- BaSi5AgPdW5 [#123]: ML-DFT-r2SCAN (remark: probably metallic, and in good metals electrons carry most of the heat) minimum lattice thermal conductivity 0.8 W/(m K)
- Bi2MgSe4 [#91]: ML-DFT-r2SCAN minimum lattice thermal conductivity 0.41 W/(m K)
- Co3NbC2 [#166]: ML-DFT-r2SCAN (remark: probably metallic, and in good metals electrons carry most of the heat) minimum lattice thermal conductivity 1.7 W/(m K)
- Ca3PtIn3Ge2 [#189]: ML-DFT-r2SCAN (remark: probably metallic, and in good metals electrons carry most of the heat) minimum lattice thermal conductivity 0.66 W/(m K)
- La3Ba4Au4 [#71]: ML-DFT-r2SCAN (remark: probably metallic, and in good metals electrons carry most of the heat) minimum lattice thermal conductivity 0.24 W/(m K)
- NbFeSi2 [#129]: ML-DFT-r2SCAN (remark: probably metallic, and in good metals electrons carry most of the heat) minimum lattice thermal conductivity 1.6 W/(m K)
- Mg7HfN6 [#72]: ML-DFT-r2SCAN minimum lattice thermal conductivity 1.6 W/(m K)
- Ti3O5F [#2]: ML-r2SCAN+U minimum lattice thermal conductivity 2.1 W/(m K)
- La6Si2P [#189]: ML-DFT-r2SCAN (remark: probably metallic, and in good metals electrons carry most of the heat) minimum lattice thermal conductivity 0.45 W/(m K)
- Ta2Ga [#139]: ML-DFT-r2SCAN (remark: probably metallic, and in good metals electrons carry most of the heat) minimum lattice thermal conductivity 0.79 W/(m K)
- SrIn2GaGe [#59]: ML-DFT-r2SCAN (remark: probably metallic, and in good metals electrons carry most of the heat) minimum lattice thermal conductivity 0.45 W/(m K)
- C4Na6LiN3O5 [#62]: ML-r2SCAN+rVV10 minimum lattice thermal conductivity 1.3 W/(m K)
- LaMg6Ge2 [#123]: ML-DFT-r2SCAN (remark: probably metallic, and in good metals electrons carry most of the heat) minimum lattice thermal conductivity 0.82 W/(m K)
- W3NiRhPdAl3 [#174]: ML-DFT-r2SCAN (remark: probably metallic, and in good metals electrons carry most of the heat) minimum lattice thermal conductivity 1.0 W/(m K)
- Y3HfMg [#12]: ML-DFT-r2SCAN (remark: probably metallic, and in good metals electrons carry most of the heat) minimum lattice thermal conductivity 0.49 W/(m K)
- Sr3Ag3AsP2 [#189]: ML-DFT-r2SCAN minimum lattice thermal conductivity 0.65 W/(m K)
- Ba3InAl2 [#123]: ML-DFT-r2SCAN (remark: probably metallic, and in good metals electrons carry most of the heat) minimum lattice thermal conductivity 0.36 W/(m K)
- NiLa3Zn4 [I4/mmm]: ML-DFT-r2SCAN (remark: probably metallic, and in good metals electrons carry most of the heat) minimum lattice thermal conductivity 0.50 W/(m K)
- SrGeF6 [#163]: ML-r2SCAN+U minimum lattice thermal conductivity 0.62 W/(m K)
- Y2CoIn [#123]: ML-DFT-r2SCAN (remark: probably metallic, and in good metals electrons carry most of the heat) minimum lattice thermal conductivity 0.65 W/(m K)
- PrRhSi2 [#63]: ML-DFT-r2SCAN (remark: probably metallic, and in good metals electrons carry most of the heat) minimum lattice thermal conductivity 0.9 W/(m K)
- Y6Te8Pd2AuS2 [#146]: ML-r2SCAN+rVV10 (remark: probably metallic, and in good metals electrons carry most of the heat) minimum lattice thermal conductivity 0.47 W/(m K)
- AlTa3O6 [#193]: ML-DFT-r2SCAN minimum lattice thermal conductivity 1.6 W/(m K)
- SbO2 [#5]: ML-DFT-r2SCAN minimum lattice thermal conductivity 1.1 W/(m K)